Source of all values: a machine-learned model estimating the named method's output, not calculations or measurements. Some random noise has been added.

Estimated dopant segregation energy for a-Y0.8Sr0.2O1.4 on silicon (100) with interstitial O at the interface (remark: an idealized interface; a learned potential made the glass) (ML-predicted r2SCAN meta-GGA): -1.2 eV.
In the case of a substitutional Se atom at the junction of lutetium and silicon (110) (remark: an idealized interface), the segregation energy (best interface site versus semiconductor bulk, negative values favour pile-up) from ML-predicted r2SCAN meta-GGA is -3.1 eV.
We consider the Hf interstitial where lutetium meets silicon (111) (remark: an idealized interface), for which the ML-predicted r2SCAN meta-GGA minimum segregation energy (interface minus semiconductor interior, at the most favourable site) is -3.2 eV.
In ML-predicted r2SCAN meta-GGA, the bulk-to-interface transfer energy (dopant energy at the best interface site minus that in the semiconductor) associated with C at an interstitial site located at the silicon (111)/Y2In boundary (remark: an idealized interface) is -3.6 eV.
The minimum segregation energy (interface minus semiconductor interior, at the most favourable site) obtained with ML-predicted r2SCAN meta-GGA for the Sb-on-Si substitution at the interface of magnesium (hcp) on SiGe (110) (remark: an idealized interface) is -1.2 eV.
Estimated solute segregation energy (energy with the dopant at its preferred interface site less that with it in the semiconductor) for a substitutional As atom placed at the platinum digermanide-on-germanium (111) interface (remark: an idealized interface) (ML-predicted r2SCAN meta-GGA): -1.1 eV.
Checked the ML-predicted r2SCAN meta-GGA interfacial segregation energy for the osmium/silicon (111) heterointerface hosting Hf at an interstitial site (remark: an idealized interface) and got about -2.8 eV.
For one O atom in an interstitial position placed at the PdCoO2 (delafossite)-on-silicon (111) interface (remark: an idealized interface), the segregation energy (best interface site versus semiconductor bulk, negative values favour pile-up) at the ML-predicted r2SCAN meta-GGA level of theory is -1.70 eV.
Density functional theory with ML-predicted r2SCAN meta-GGA puts the interface segregation energy (referenced to the dopant inside the semiconductor, negative if the best interface site attracts it) for Pd at an interstitial site at the interface of Mo8P5 on silicon (111) (remark: an idealized interface) at about -1.7 eV.
